A fitted model's guesses (not calculations):

Nb3Ga2 on top of GaAs(100) by ML-r2SCAN with HSE06 band edges (remark: this method failed a lab check) → barrier height Φ_Bn 0.61 eV
VSb2 on CdS(0001) by ML-r2SCAN with HSE06 band edges (remark: this method failed a lab check) → barrier height Φ_Bn 0.22 eV
NbCo2Ga on top of GaN(000-1) by ML-r2SCAN with HSE06 band edges (remark: this method failed a lab check) → barrier height Φ_Bn 0.83 eV
MoRh3 on top of CdSe(000-1) by ML-r2SCAN with HSE06 band edges (remark: this method failed a lab check) → barrier height Φ_Bn 0.26 eV
NbSi2 on top of GaN(0001) by ML-r2SCAN with HSE06 band edges (remark: this method failed a lab check) → barrier height Φ_Bn 0.83 eV
VB on top of AlGaN2(0001) by ML-r2SCAN with HSE06 band edges (remark: this method failed a lab check) → barrier height Φ_Bn 1.40 eV
K on top of O-terminated diamond(100) by ML-r2SCAN with HSE06 band edges (remark: this method failed a lab check) → barrier height Φ_Bn 3.66 eV
NiSb2 on top of diamond(100) by ML-r2SCAN with HSE06 band edges (remark: this method failed a lab check) → barrier height Φ_Bn 4.44 eV
NbH2 on top of O-terminated diamond(111) by ML-r2SCAN with HSE06 band edges (remark: this method failed a lab check) → barrier height Φ_Bn 3.90 eV
CuS2 on top of CdS(10-10) by ML-r2SCAN with HSE06 band edges (remark: this method failed a lab check) → barrier height Φ_Bn 0.64 eV
YPt2 on top of SiGe(110) by ML-r2SCAN with HSE06 band edges (remark: this method failed a lab check) → barrier height Φ_Bn 0.70 eV
Co on top of 3C-SiC(110) by ML-r2SCAN with HSE06 band edges (remark: this method failed a lab check) → barrier height Φ_Bn 0.62 eV
Nb3Pt on ZnO(0001) by ML-r2SCAN with HSE06 band edges (remark: this method failed a lab check) → barrier height Φ_Bn -0.68 eV
VB on top of SiGe(100) by ML-r2SCAN with HSE06 band edges (remark: this method failed a lab check) → barrier height Φ_Bn 0.68 eV
V2AlC on top of BP(001) by ML-r2SCAN with HSE06 band edges (remark: this method failed a lab check) → barrier height Φ_Bn 0.98 eV
HfNi2Si2 on top of F-terminated diamond(110) by ML-r2SCAN with HSE06 band edges (remark: this method failed a lab check) → barrier height Φ_Bn 0.69 eV
Mo3P on top of Si(110) by ML-r2SCAN with HSE06 band edges (remark: this method failed a lab check) → barrier height Φ_Bn 0.49 eV
Nb3Sb on top of GaN(10-10) by ML-r2SCAN with HSE06 band edges (remark: this method failed a lab check) → barrier height Φ_Bn 0.86 eV
TiS on top of ZnO(10-10) by ML-r2SCAN with HSE06 band edges (remark: this method failed a lab check) → barrier height Φ_Bn -0.21 eV
PtGe on top of O-terminated diamond(100) by ML-r2SCAN with HSE06 band edges (remark: this method failed a lab check) → barrier height Φ_Bn 3.10 eV
VPd2 on Cd2SeTe(001) by ML-r2SCAN with HSE06 band edges (remark: this method failed a lab check) → barrier height Φ_Bn 0.10 eV
AlSi2 on top of Si(110), with interfacial Sb by ML-r2SCAN with HSE06 band edges (remark: this method failed a lab check) → barrier height Φ_Bn 0.31 eV
GdSi on top of β-Ga2O3(100) by ML-r2SCAN with HSE06 band edges (remark: this method failed a lab check; 4f levels left out) → barrier height Φ_Bn 0.04 eV
ScCo on top of N-terminated diamond(100) by ML-r2SCAN with HSE06 band edges (remark: this method failed a lab check) → barrier height Φ_Bn 3.45 eV